Estimates, from a fitted model

The ML-estimated elastic constant C12 of Nb<sub>0.17</sub>Ta<sub>0.83</sub> is usually quoted as 156 GPa.